# Neural-network predictions

ML-r2SCAN run on amorphous Ta44Al33Si23 oxide (remark: a learned potential made the glass) finished: static relative permittivity = 9.6
ML-r2SCAN run on film of Al on F-terminated diamond(100) finished: interfacial energy per unit area (γ_int) = -3.07 J/m²
ML-r2SCANh run on ordered Mg₂Sn₀.₈₇₅Ge₀.₁₂₅ [P2/m] finished: static k value = 23.7
ML-r2SCAN run on Sr₂Rh₃Ge [R3̄m] finished: enthalpy of formation = -0.52 eV per atom
ML-r2SCAN run on CaZnGa [P6̄m2] finished: ωp = 5.23 eV
ML-r2SCAN run on SrSc/a-HfO₂ gate stack (remark: a learned potential made the glass; this method failed a lab check) finished: WF_eff = 3.23 eV
ML-r2SCAN run on Cs₄MgO₃ [P1̄] finished: mh = 8.9 m_0
ML-r2SCAN+rVV10 with HSE06 band edges run on Sb(0001) on Ca-ended CaSnO3(010) (orthorhombic perovskite structure) finished: Schottky barrier Φn = 1.58 eV